monoclinic MoSrBa<sub>2</sub>O<sub>6</sub> (P2<sub>1</sub>/c) (temperature: 300) was studied in ML-r2SCAN meta-GGA, where its lattice contribution to the thermal conductivity at 300 K (directional average, single isotope per element, r2SCAN + BTE) equals 1.20 W/mK. Within ML-r²SCAN+rVV10, a neutral Bi vacancy in Sr2Bi (P4/nmm) (Bi-rich) is found to have an E<sub>form</sub> of 3.68 eV. orthorhombic GaVSi<sub>2</sub> (Immm) was studied in ML-r2SCAN meta-GGA, where its direction-averaged coefficient of linear thermal expansion (CLTE) at 300 K equals 10.7 ppm/K. Within ML-r2SCAN meta-GGA, a Ru<sub>3</sub>Au gate on SiO<sub>2</sub> (remark: a learned potential made the glass) is found to have an unrelaxed work of separation of 0.25 J/m². Within ML-r2SCAN meta-GGA, Sc15Al32Sn5Mo4 (I-4m2) is found to have an ω<sub>p</sub> of 1.95 eV. Within ML-r2SCAN meta-GGA, monoclinic Pa<sub>2</sub>O<sub>3</sub> (P2/c) is found to have an estimated VBM–CBM gap of 0.00 eV. Within ML-r²SCAN+rVV10 with HSE06 band edges, BaMoO<sub>4</sub>(101) (I4<sub>1</sub>/a) contacted by BaNb<sub>4</sub>O<sub>6</sub>(001) (P4/mmm) (remark: this method failed a lab check) is found to have a Schottky barrier to the conduction band of 0.70 eV. Within ML-r2SCAN meta-GGA, 78.9SiO<sub>2</sub>·14.3Al<sub>2</sub>O<sub>3</sub>·6.9ZnO glass (remark: a learned potential made the glass) is found to have an ε<sub>s</sub> of 4.84. Within ML-r2SCAN meta-GGA, Cu3AlO6 (R-3m) is found to have an estimated VBM–CBM gap of 0.51 eV. monoclinic Ni<sub>4</sub>Cu<sub>3</sub>O<sub>7</sub> (C2/m) was studied in ML-r²SCAN+U (remark: without LO-TO splitting), where its top zone-centre optical mode equals 565 cm⁻¹. Within ML-r²SCAN+rVV10, ZnTeSe4 (C2/m) is found to have a G-modulus of 17.4 GPa. Within ML-r²SCAN+rVV10 with HSE06 band edges, I-42d MgSiAs2(100) on R-3m SrZrN2(10-14) is found to have a VBM of MgSiAs<sub>2</sub> relative to SrZrN<sub>2</sub> of 0.49 eV. Within ML-r²SCAN+rVV10 with HSE06 band edges, R-3m LiCoO2 (0001) on top of Pna21 ZnSiN2 (100) is found to have a VBM of LiCoO<sub>2</sub> relative to ZnSiN<sub>2</sub> of 0.10 eV. Within ML-r²SCAN+rVV10 with HSE06 band edges, SrCaSn(101) (Pnma) contacted by Hf(10-10) (P6<sub>3</sub>/mmc), coincidence cell 2 (remark: this method failed a lab check) is found to have a Schottky barrier to the conduction band of 0.12 eV. Hf12PN15 (R3) was studied in ML-r2SCAN meta-GGA, where its estimated VBM–CBM gap equals 1.22 eV. orthorhombic Sc<sub>3</sub>Ag<sub>3</sub>Te<sub>6</sub>Mo<sub>2</sub>Se<sub>24</sub>O<sub>2</sub> (Cmmm) was studied in ML-r2SCAN meta-GGA, where its ω<sub>p</sub> equals 1.25 eV. Within ML-r2SCAN meta-GGA, a (100) slab of cubic NiCoTiGe (F-43m) is found to have an electron work function of 4.32 eV. Within ML-r²SCAN+rVV10, orthorhombic NbK<sub>7</sub>As<sub>4</sub> (Pmn2<sub>1</sub>) is found to have an E<sub>f</sub> of -0.64 eV per atom. Within ML-HSE06 hybrid DFT, orthorhombic CuY<sub>4</sub>Te<sub>3</sub> (Cmmm) is found to have an estimated VBM–CBM gap of 0.00 eV. Within ML-r2SCAN meta-GGA, a (212) slab of tetragonal Pt<sub>4</sub>Ni<sub>3</sub>Pd (P4/mmm) is found to have an electron work function of 4.97 eV. Within ML-r2SCAN meta-GGA, monoclinic NbZn<sub>3</sub>In<sub>3</sub>SiIr<sub>8</sub> (C2/m) is found to have an ω<sub>p</sub> of 3.86 eV. monolayer GeS in contact with Ru(11-20) was studied in ML-r²SCAN+rVV10, where its unrelaxed work of separation W<sub>sep</sub> equals 4.92 J/m². Within ML-HSE06 hybrid DFT, triclinic C<sub>9</sub>H<sub>13</sub>N<sub>5</sub>O<sub>3</sub> (P-1) is found to have an estimated VBM–CBM gap of 4.11 eV. A (10-1) slab of monoclinic LaSr<sub>2</sub>LiTe<sub>4</sub> (P2/m) was studied in ML-r²SCAN+rVV10, where its surface energy γ equals 0.43 J/m².